Estimates, from a fitted model

For each compound: ML-estimated electron affinity χ [electronvolts]; ML-estimated bandgap [electron volts]; ML-estimated bulk modulus [GPa]; ML-estimated melting point [K]
AgAs2Sb, 4.34, 0.60, 55, 760
TlCl3, 5.48, 3.41, 12.9, 440
SrGe3Te7, 4.41, 0.60, 24.8, 870
OBr1.6Cl0.4, 4.39, 2.39, 9.3, 260
AlFe3N4, 4.06, 0.69, 171, 1700
Zn1.65Sn0.35N2, 3.92, 1.56, 151, 1500
Ba3SrAl2S7, 1.80, 3.58, 43.3, 1600
Cu2Zn0.8Hg0.2GeSe4, 4.53, 1.14, 67, 1100
Ba9B7N13, 0.24, 3.14, 60, 1500
In0.9Al0.1S1.96, 4.42, 2.35, 42.4, 1100
RbCu, 1.93, 2.09, 9.6, 570
ZrAlSnH6Br3, 2.99, 2.99, 13.5, 570
Br2O4, 4.31, 3.40, 16.0, 350
Rb2BaSr8Pt2N8, 1.67, 0.69, 56, 1400
SnCl4, 4.05, 4.64, 8.1, 290
CaGeH6Br3N3, 2.57, 4.22, 22.0, 660
Fe2Ag2Ga2S3Cl8 (P-62c, no. 190), 4.75, 2.32, 26.4, 700